{"compound": "WMnCrO₆", "space_group": "P3̄1c", "method": "ML-r2SCAN+U", "electron effective mass along the c axis [mₑ]": 2.27}
{"compound": "Y2Co2RhPd2Mn4", "space_group": "Fmmm", "method": "ML-r²SCAN", "SOC-corrected formation energy [eV atom⁻¹]": -0.37}
{"compound": "Sb₃AsS₆", "space_group": "P2₁/m", "method": "ML-r2SCAN and r2SCAN+rVV10", "ionic dielectric constant": 48}
{"compound": "W₅LaTa₂", "space_group": "I4/mmm", "method": "ML-r²SCAN", "DOS at the Fermi level [per eV per atom]": 0.79}
{"compound": "Pu₂O₂Au₅", "space_group": "Cmmm", "method": "ML-r2SCAN+rVV10", "spin polarisation at the Fermi level [%]": 51}
{"compound": "Na(BF4)F", "space_group": "C2/c", "method": "ML-r²SCAN", "magnetic moment per atom [μ_B/atom]": 0.074}
{"compound": "LaTi2Sn2", "space_group": "I4/mmm", "method": "ML-r²SCAN", "interband contribution to ε2 at 1 eV": 22.1}
{"compound": "In₈Hf₂LaTe₂", "space_group": "P6₃/mmc", "method": "ML-r²SCAN", "magnetic moment per atom [μ_B/atom]": 0.000}
{"compound": "wakefieldite (VYO₄)", "system": "at 300 K", "method": "ML-r²SCAN", "anharmonic phonon line width in % of frequency (heat-capacity-weighted average)": 1.88}
{"compound": "SnMo7Se4O12", "space_group": "Pm", "method": "ML-r2SCAN+rVV10", "F_vib(100 K) [meV per atom]": 62.4}
{"compound": "CrPTe₂S₂", "space_group": "P2₁", "method": "ML-r2SCAN+rVV10", "Debye temperature [K]": 212}
{"compound": "Ti₅Pd", "space_group": "Immm", "method": "ML-r²SCAN", "bandwidth of hyperbolic dispersion [eV]": 0.000}
{"compound": "SrPt3Ge", "space_group": "P4mm", "method": "ML-r²SCAN", "average acoustic velocity [km s⁻¹]": 2.29}
{"compound": "PdRhNbTe", "space_group": "I4̄m2", "method": "ML-r²SCAN", "ratio of absorption cross-section to particle volume for a small sphere suspended in water at wavelengths of 700 to 1350 nm [μm²/μm³]": 4.01}
{"compound": "YAlO₃(010) with a Rh(001) overlayer", "method": "ML-r2SCAN+rVV10", "equilibrium interfacial distance d0 [Å]": 1.73}
{"compound": "RuTi₂S₄", "space_group": "C2/m", "method": "ML-r²SCAN", "maximum Drude plasma frequency [eV]": 3.16}